Machine-learning estimates, not calculations

alpha-Al2O3, phosphorus-chromium pair (P_Al–Cr_i)
functional: ML-estimated HSE06
remark: shallow levels aren't counted
transition level above valence band (-3/-4): 7.5 eV